Machine-learning estimates, not calculations

The Mn_i defect next to Na substituting for Hf in monoclinic HfO2 was studied in ML-predicted HSE06, where its pair binding energy at total charge +1 equals 3.91 eV.
Within estimated HSE06, Ge on Si's site next to O on Si's site in diamond cubic Si is found to have a binding energy, neutral complex from neutral partners of 0.45 eV.
Within ML-estimated HSE06, the nearest-neighbour configuration of the Hf_Ga substitutional defect and an interstitial Be atom in monoclinic Ga2O3 is found to have a binding energy for Hf_Ga(+1) + Be_i(+2) → Hf_Ga–Be_i(+3) of -0.78 eV.
In substituting for Zr paired with Mo at a site normally held by Zr at nearest-neighbour distance in monoclinic ZrO2 in P21/c was studied in estimated HSE06, where its charge-conserving binding energy for In_Zr(-1) + Mo_Zr(-1) → In_Zr–Mo_Zr(-2) equals -0.12 eV.
An O atom occupying a S site next to a Sr_Mo substitution in 2H-MoS2 was studied in ML-predicted HSE06, where its reaction energy gain for O_S(0) + Sr_Mo(0) → O_S–Sr_Mo(0) equals 1.18 eV.
A nearest-neighbor pair of a C_i interstitial and O in place of one C atom in diamond was studied in ML-predicted HSE06, where its pair binding energy at total charge -1 equals 5.74 eV.
Within ML-estimated HSE06, a nearest-neighbor pair of interstitial hydrogen and carbon replacing an arsenic atom in zinc-blende GaAs in F-43m is found to have a binding energy (positive if they attract) (C_As(-1) + H_i(+1) → C_As–H_i(0)) of 1.36 eV.
Within ML-estimated HSE06, a single Cu interstitial next to an interstitial F atom in α-quartz SiO2 is found to have a binding energy evaluated at mid-gap of 1.45 eV.
Within ML-predicted HSE06, Sc on Sn's site next to Sr on Sn's site in litharge-type SnO is found to have a binding energy for all-neutral constituents of 0.12 eV.
Within estimated HSE06, one Ti atom in place of a host Si atom and the Ti-on-Si substitution side by side in 4H-SiC is found to have a binding energy of the neutral pair of 0.11 eV.
Ca at a site normally held by Zn directly beside interstitial Li in wurtzite ZnO was studied in ML-predicted HSE06, where its binding energy of the complex formed via Ca_Zn(0) + Li_i(+1) → Ca_Zn–Li_i(+1) equals 0.06 eV.
Within ML-estimated HSE06, Ge occupying one Si site next to the Sb_Si substitutional defect in hafnon, HfSiO4 is found to have a binding energy with pair and constituents neutral of 0.01 eV.
Within ML-HSE06, a complex of Ta at an In site and an extra, interstitial F atom in bixbyite In2O3 is found to have a binding energy (positive if they attract) (Ta_In(+2) + F_i(0) → Ta_In–F_i(+2)) of 0.31 eV.
Within ML-predicted HSE06, one H atom in an interstitial position immediately neighbouring the Cl_O substitutional defect in rutile SnO2 is found to have an equilibrium binding energy at the valence band's top of -0.37 eV.
Interstitial Mn adjacent to Ta at a site normally held by Zr in HfZrO4 in Pc (an ordered alloy) was studied in ML-HSE06, where its complex binding energy, Ta_Zr(+1) + Mn_i(-1) → Ta_Zr–Mn_i(0) equals 0.67 eV.
Within estimated HSE06, a complex of Hf replacing an Al atom and Sr on the Al site in θ-Al2O3 in C2/m is found to have a neutral binding energy of 5.18 eV.
Interstitial Fe next to interstitial H in diamond-cubic Ge in Fd-3m was studied in surrogate HSE06, where its binding energy for E_F pinned at mid-gap equals 1.06 eV.
The B_Al-Ta_Al complex in wurtzite AlN in P63mc was studied in estimated HSE06, where its defect-pair binding energy for B_Al(0) + Ta_Al(+2) → B_Al–Ta_Al(+2) equals 0.28 eV.
The 1NN complex of a single Zn atom replacing Ga with one Mn atom in place of a host Ga atom in wurtzite GaN in P63mc was studied in ML-HSE06, where its pair binding energy for a Fermi level at the conduction band's bottom equals -0.48 eV.
A vanadium interstitial adjacent to I incorporated on the Te sublattice in cadmium telluride was studied in surrogate HSE06, where its binding energy (positive if they attract) (I_Te(+1) + vanadium_i(0) → I_Te–vanadium_i(+1)) equals 0.21 eV.
Within ML-estimated HSE06, one Sn atom in place of a host Zn atom and Be on the Zn sublattice on neighbouring sites in InGaZnO4 in P2/m (an ordered alloy) is found to have a binding energy for all-neutral constituents of 0.15 eV.
Cd in place of one In atom paired with substitutional Hf on the Ga sublattice in CuAu-type InGaAs2 (an ordered alloy) was studied in ML-estimated HSE06, where its binding energy of the 0 complex equals 0.3 eV.
The Ta_La-Ti_La complex in hexagonal La2O3 was studied in ML-predicted HSE06, where its binding energy for Ta_La(+2) + Ti_La(+1) → Ta_La–Ti_La(+3) equals 0.3 eV.
The B_N-Cu_B pair in hexagonal BN was studied in surrogate HSE06, where its pair binding energy for a Fermi level at the valence band's top equals 4.98 eV.